Estimated by a model fitted to DFT

At the ML-estimated r2SCAN+rVV10 level, I4/mcm Ni2B(110) on Fm-3m Cu(110) shows a work of separation W_sep of 4.08 J m-2. According to ML-estimated r2SCAN+rVV10, Pm-3m HfRu(100) on F-43m ZnTe(110) (remark: this method failed a lab check: work of separation) has a work of separation W_sep of 2.14 J m-2. According to ML-estimated r2SCAN+rVV10, a film of YAg(110) [Pm-3m] on Nb4N5(100) [I4/m] has a work of separation W_sep of 2.71 J m-2. According to ML-estimated r2SCAN+rVV10, the Pd(001)/zircon-structured HfSiO4(100) interface (remark: this method failed a lab check: a work of adhesion's change between two substrates) has a work of separation W_sep of 1.08 J m-2. At the ML-estimated r2SCAN+rVV10 level, a film of Y2C(0001) [R-3m] on Zr3GeO8(101) [I-42m] (remark: this method failed a lab check: work of separation) shows a work of separation W_sep of 2.41 J m-2. According to ML-estimated r2SCAN+rVV10, La(111) on YB6(111) (calcium hexaboride structure) (remark: this method has passed no lab check, and failed one on pairs that react) has a work of separation W_sep of 2.06 J m-2. At the ML-estimated r2SCAN+rVV10 level, a film of ZrW2(100) [Fd-3m] on V3Si(100) [Pm-3n] shows a work of separation W_sep of 5.37 J m-2. According to ML-estimated r2SCAN+rVV10, a film of Nb(110) [Im-3m] on Fe3C(110) [Pnma] has a work of separation W_sep of 4.37 J m-2. According to ML-estimated r2SCAN+rVV10, a film of LaS(100) [Fm-3m] on Sn(110) [I41/amd] has a work of separation W_sep of 1.26 J m-2. According to ML-estimated r2SCAN+rVV10, a film of TiH2(112) [I4/mmm] on CaCN2(01-12) [R-3m] (remark: this method failed a lab check: work of separation) has a work of separation W_sep of 1.14 J m-2. According to ML-estimated r2SCAN+rVV10, a film of YSi2(11-20) [P6/mmm] on Nb3S4(11-20) [P63/m] has a work of separation W_sep of 0.99 J m-2. According to ML-estimated r2SCAN+rVV10, a film of InBO3(10-11) [R-3c] on Ga2O3(01-12) [R-3c] has a work of separation W_sep of 1.33 J m-2. According to ML-estimated r2SCAN+rVV10, a film of NbSe2(0001) [P63/mmc] on ScVO4(100) [I41/amd] (remark: this method failed a lab check: work of separation) has a work of separation W_sep of 0.36 J m-2. At the ML-estimated r2SCAN+rVV10 level, a film of AuZn(110) [Pm-3m] on Nb3B4(001) [Immm] shows a work of separation W_sep of 3.3 J m-2. At the ML-estimated r2SCAN+rVV10 level, a film of Y2C(0001) [R-3m] on TaB(010) [Cmcm] shows a work of separation W_sep of 3.59 J m-2. According to ML-estimated r2SCAN+rVV10, a film of La(0001) [P63/mmc] on MoP(0001) [P-6m2] has a work of separation W_sep of 3.42 J m-2. At the ML-estimated r2SCAN+rVV10 level, a film of VH2(111) [Fm-3m] on Ti3AlC(111) [Pm-3m] shows a work of separation W_sep of 3.87 J m-2. According to ML-estimated r2SCAN+rVV10, a film of YCuO2(11-22) [P63/mmc] on MgO(100) [Fm-3m] has a work of separation W_sep of 1.06 J m-2. At the ML-estimated r2SCAN+rVV10 level, a film of ZrC(100) [Fm-3m] on La3TaO7(110) [Cmcm] (remark: this method failed a lab check: work of separation) shows a work of separation W_sep of 1.25 J m-2. According to ML-estimated r2SCAN+rVV10, the Zn(0001)/lithiophosphate-structured Li3PO4(110) interface (remark: this method failed a lab check: a work of adhesion's change between two substrates) has a work of separation W_sep of 0.39 J m-2. At the ML-estimated r2SCAN+rVV10 level, Pnma PtSi(101) on F-43m BN(110) (remark: this method failed a lab check: work of separation) shows a work of separation W_sep of 0.98 J m-2. At the ML-estimated r2SCAN+rVV10 level, a film of LaMg2(110) [Fd-3m] on TaAs(001) [I41md] shows a work of separation W_sep of 3.16 J m-2. At the ML-estimated r2SCAN+rVV10 level, a film of CuS(0001) [P63/mmc] on CuAl2(211) [I4/mcm] shows a work of separation W_sep of 1.77 J m-2. At the ML-estimated r2SCAN+rVV10 level, Fm-3m AcH2(111) on Cmcm SnSe(010) (remark: this method failed a lab check: work of separation) shows a work of separation W_sep of 0.83 J m-2.